| crystal | symmetry | theory | estimated VBM–CBM gap [eV] |
|---|---|---|---|
| SrGa2H8 | R-3m | ML-HSE06 hybrid DFT | 5.18 |
| As6NiTa | C2/m | ML-HSE06 hybrid DFT | 0.00 |
| CdHg3S4 | Pm-3m | ML-DD-r²SCANH with spin-orbit coupling | 0.27 |
| CsP2S6Tl | Pmmn | ML-HSE06 hybrid DFT | 3.08 |
| Cd3Cl8K2 | C2/m | ML-HSE06 hybrid DFT | 5.14 |
| Rb5Pu3Ni12O25 | P-43m | ML-HSE06 hybrid DFT | 1.69 |
| Cl6KLaNa2 | P21/c | ML-HSE06 hybrid DFT | 6.71 |
| Br2Cl2Nb | Immm | ML-HSE06 hybrid DFT | 2.15 |
| GdRbTe4 | P4/nbm | ML-HSE06 hybrid DFT | 0.79 |
| CN | P63mc | ML-HSEsol | 5.51 |
| Cl4F4Ga2Pd | C2/m | ML-HSE06 hybrid DFT | 3.20 |
| LiCuTe2 | P4/nmm | ML-HSE06 hybrid DFT | 0.00 |
| BaF5Sn | C2/c | ML-HSE06 hybrid DFT | 4.48 |
| MnTiTe2 | Pmmn | ML-HSE06 hybrid DFT | 0.12 |
| potassium diiodoargentate | R-3m | ML-G0W0 with spin-orbit coupling | 4.15 |
| GaSe8V4 | F-43m | ML-HSE06 hybrid DFT | 0.74 |
| Mn2O5Zn2 | Cm | ML-HSE06 hybrid DFT | 2.36 |
| LiCuS | P63/mmc | ML-HSE06 hybrid DFT | 1.94 |
| CaCdCl5K | C2/c | ML-HSE06 hybrid DFT | 5.53 |
| CuMgMo2O8 | P21/c | ML-HSE06 hybrid DFT | 3.72 |
| C13H9BrF5N | Pc | ML-HSE06 hybrid DFT | 4.78 |
| Mg2O6TiW | R3 | ML-HSE06 hybrid DFT | 1.21 |
| Tl2YNpO8 | Cmmm | ML-GW (G₀W₀@r²SCAN) | 2.40 |
| TiZn2Ge2 | Cmcm | ML-HSE06 hybrid DFT | 0.00 |
| CsAg3TiO4 | C2/c | ML-HSE06 hybrid DFT | 2.79 |
| Fr3GeF7 | P4/mbm | ML-HSE06 hybrid DFT | 6.33 |
| Cu3Pd13S7 | R3m | ML-HSE06 hybrid DFT | 0.00 |
| As2CsMg4P | P4/mmm | ML-HSE06 hybrid DFT | 1.84 |
| F8LaLiZn2 | P2/m | ML-HSE06 hybrid DFT | 7.20 |
| N3TaTh | Pnma | ML-HSE06 hybrid DFT | 1.36 |
| BaCsHfO6Ta | I-4 | ML-HSEsol | 4.27 |
| C2H5Cu2N5O5S | P21/c | ML-HSE06 hybrid DFT | 3.40 |